These calculated values have been blurred a little, so none is exact

4H-SiC (space group P63mc), O on C's site next to Sc on Si's site by approximate HSE06 => (0/-1) CTL above the VBM 2.29 eV
monoclinic HfO2 (space group P21/c), C on O's site next to C on O's site by approximate HSE06 (remark: a level of C_O–C_O may be missing) => (-2/-4) CTL above the VBM 5.33 eV
wurtzite GaN, vacant Ga site paired with Ca incorporated on the Ga sublattice by approximate HSE06 (remark: Ca_Ga–v_Ga(+2) can rearrange into a lower defect; the host may rearrange around Ca_Ga–v_Ga(+2); Ca_Ga–v_Ga(+1) can rearrange into a lower defect; the host may rearrange around Ca_Ga–v_Ga(+1); Ca_Ga–v_Ga can rearrange into a lower defect) => (+2/+1) CTL above the VBM 0.32 eV
diamond cubic Si (space group Fd-3m), C on Si's site next to a vacancy of Si by approximate HSE06 => (0/-1) CTL above the VBM 0.6 eV